None of the values below was calculated or measured; each is a machine-learned estimate of what the named method would yield. Some random noise has been added.

Estimated interstitial trapping energy (energy before capture minus energy after, neutral charge states throughout) for diamond-cubic Ge (Fd-3m) containing one Ta atom in an interstitial position attached to a single SbV defect (ML-predicted DFT-HSE06): about 3.1 eV.
The ML-predicted DFT-HSE06 result for the trapping energy (energy released when the neutral cluster binds one more neutral interstitial) of the Cu_i defect held at a cluster of three N substituted next to a vacancy in diamond cubic silicon is about 2.3 eV.
Here the binding energy of the complex (energy released on pairing) for neutral defects for P on Si's site next to Y on Ge's site in zinc-blende SiGe (F-43m, an ordered alloy) is given by ML-predicted DFT-HSE06 as about 2.30 eV.
The predicted interstitial binding energy (relative to the existing neutral cluster and a distant neutral interstitial, positive if bound) for α-Ge containing an interstitial Na atom attached to the vacancy-dopant cluster In3V, using ML-predicted DFT-HSE06, is 1.2 eV.
For reference, the ML-predicted DFT-HSE06 pairing energy (neutral defects, positive = bound) for the As(Si)–Zr(i) pair in zinc-blende SiGe (ordered alloy) is 0.24 eV.
Property: attachment energy (one extra neutral interstitial joining a neutral cluster, positive if bound); system: an extra Co atom between lattice sites attached to a single In2V defect in elemental silicon; ML-predicted DFT-HSE06 value: 2.2 eV.
We report the ML-predicted DFT-HSE06 binding energy for neutral defects (positive = bound) for the O–Fe complex (O<sub>i</sub>–Fe<sub>Ge</sub>) in zincblende Si<sub>0.5</sub>Ge<sub>0.5</sub> (F-43m, cubic, alloy in an ordered configuration) as 0.2 eV.
The ML-predicted DFT-HSE06 result for the binding energy E_b for neutral pair from neutral constituents (energy cost of separating the pair) of a defect pair of manganese substituting for germanium and niobium substituting for germanium in zinc-blende Si0.5Ge0.5 (#216, ordered alloy) is about 1.70 eV.
Entry for the F$_{\mathrm{Ge}}$-Sb$_{\mathrm{Ge}}$ associate in α-germanium: ML-predicted DFT-HSE06 pairing energy (neutral pair from neutral constituents, energy cost of separating the pair) = 1.5 eV.
According to ML-predicted DFT-HSE06, the binding energy (positive if they attract) (between neutral defects) for a nearest-neighbor Wᵢ–Be_{Si} pair in zinc-blende Si₀.₅Ge₀.₅ (F4̄3m, alloy with ordered site occupancy) equals 1.9 eV.
What does ML-predicted DFT-HSE06 give for the binding energy (positive means attraction) for neutral pair from neutral constituents of Sr on Ge's site next to Zr on Si's site in zinc-blende SiGe (F-43m, an ordered alloy)? 2.5 eV.
With ML-predicted DFT-HSE06, the binding energy (neutral pair from neutral constituents, positive if bound) for a S interstitial defect paired with a vanadium interstitial defect in diamond cubic Si is about 0.8 eV.
Using ML-predicted DFT-HSE06, we find that the total binding energy for the dopant-decorated vacancy B3SiV in α-germanium (remark: all defects neutral) is 0.5 eV.
When Ni at an interstitial site trapped by the vacancy-dopant cluster AsV in germanium (remark: all defects neutral) is treated with ML-predicted DFT-HSE06, the interstitial-to-cluster binding energy is 3.2 eV.
The binding energy (positive if they attract) (between neutral defects) obtained with ML-predicted DFT-HSE06 for a vacancy of Si next to interstitial Zr in diamond cubic Si (Fd-3m) is 3.0 eV.
ML-predicted DFT-HSE06 predicts the binding energy E_b for neutral pair from neutral constituents (isolated defects minus complex) for the Ta_Si–Nᵢ center in zinc blende Si₀.₅Ge₀.₅ (compositionally ordered alloy) to be 2.85 eV.
Modelling Fe on Si's site next to interstitial Hf in zinc-blende SiGe (F-43m, an ordered alloy) with ML-predicted DFT-HSE06, one finds that the Eb (neutral pair from neutral constituents, positive if bound) is about 2.3 eV.
